PaNp2O6 (Immm) by ML-r²SCAN, from the Fermi surface -> mean plasma frequency 0.96 eV
IrGe2 (Fm-3m, #225) by ML-r²SCAN, from the Fermi surface -> mean plasma frequency 6.33 eV
La2Ni9Sb (P-6, #174) by ML-r2SCAN meta-GGA -> plasma frequency 2.14 eV
MoIr2Tl2 (P21/m, #11) by ML-r2SCAN meta-GGA -> plasma frequency 3.53 eV
Ti2Fe2RhPdH2 (P-4m2, #115) by ML-r2SCAN meta-GGA -> plasma frequency 2.95 eV
WGa3 (Pm-3m, #221) by ML-r2SCAN meta-GGA -> plasma frequency 6.04 eV
Lu2Ti2Fe8B6Ru (P4/mbm, #127) by ML-r2SCAN meta-GGA -> plasma frequency 2.40 eV
CaZr2Sn8Bi2 (Immm, #71) by ML-r2SCAN meta-GGA -> plasma frequency 4.06 eV